ML-r2SCAN gives triclinic La2SbS5Br in P-1 a K0 of 42 GPa.